Calculated results with some random noise added

According to approximate HSE06, a nearest-neighbor Mg(Hf)–v(O) pair in monoclinic hafnium oxide has a transition level above valence band (0/-1) of 4.03 eV.
At the approximate HSE06 level, a nearest-neighbor Mn(Ga)–Fᵢ pair in wurtzite gallium nitride [P6₃mc, No. 186] (remark: Mn_Ga–F_i can rearrange into a lower defect) shows a transition level above valence band (0/-1) of 1.1 eV.
According to approximate r2SCAN, Na migration by the interstitial mechanism in Ga2O3 [C2/m] (β-phase, charge +1) has a migration barrier (along [0 1 0]) of 0.52 eV.
At the approximate HSE06 level, a nearest-neighbor P(In)–P(In) pair in zinc blende indium phosphide [F4̄3m, No. 216] shows a binding energy (positive if they attract) (P_In(0) + P_In(0) → P_In–P_In(0)) of 1.12 eV.
According to approximate HSE06, a nearest-neighbor N(O)–v(O) pair in hexagonal lanthanum oxide [P3̄m1, No. 164] (remark: a level of v_O(-1) may be missing; a level of N_O–v_O may be missing) has a binding energy (positive if they attract) (N_O(-1) + v_O(-1) → N_O–v_O(-2)) of -0.34 eV.
At the approximate HSE06 level, a nearest-neighbor N(O)–S(O) pair in alpha-quartz silica [P3₂21, No. 154] shows a binding energy (positive if they attract) (N_O(0) + S_O(+1) → N_O–S_O(+1)) of 1.66 eV.
According to approximate HSE06, a nearest-neighbor Cu(Zn)–S(O) pair in zincite (zinc oxide) (remark: Cu_Zn–S_O(+4) may not be converged; Cu_Zn–S_O can rearrange into a lower defect; the host may rearrange around S_O(+2)) has a binding energy (positive if they attract) (Cu_Zn(+1) + S_O(+2) + h⁺ → Cu_Zn–S_O(+4)) of 0.83 eV.
According to approximate HSE06, Si on B's site next to interstitial H in BN [F-43m] has a transition level above valence band (+2/0) of 2.66 eV.
According to approximate HSE06, a nearest-neighbor As(Si)–Fᵢ pair in diamond cubic silicon has a binding energy (positive if they attract) (As_Si(+1) + F_i(+1) → As_Si–F_i(+2)) of -0.53 eV.
At the approximate HSE06 level, a nearest-neighbor B(C)–Cl(C) pair in 4H-silicon carbide shows a binding energy (positive if they attract) (between neutral defects) of 2.47 eV.
At the approximate HSE06 level, the point defect v(Al) in zinc blende aluminum arsenide (remark: v_Al(+1) can rearrange into a lower defect; v_Al can rearrange into a lower defect) shows a transition level above valence band (+1/0) of 0.63 eV.
At the approximate HSE06 level, La on Zr's site next to Sc on Hf's site in HfZrO4 [Pc] (an ordered alloy) shows a binding energy (positive if they attract) (between neutral defects) of 0.88 eV.